Machine-learning estimates, not calculations

Cd-site Ag complexed with Te-site As in cadmium telluride was studied in ML-HSE (remark: shallow levels aren't counted), where its transition level above valence band (0/-1) equals 0.62 eV.
N-site As complexed with Al-site Be in aluminum nitride was studied in ML-estimated HSE (remark: shallow levels aren't counted), where its transition level above valence band (0/-1) equals 2.29 eV.
Within estimated HSE, Ga-site Cu complexed with a vanadium interstitial in CuAu-type InGaAs₂ (ordered arrangement of the alloy atoms) (remark: shallow levels aren't counted) is found to have a transition level above valence band (+1/0) of 0.53 eV.
Within ML-predicted HSE, Al on In's site next to interstitial Fe in InGaZnO4 [P2/m] (an ordered alloy) (remark: shallow levels aren't counted) is found to have a transition level above valence band (+1/0) of 2.97 eV.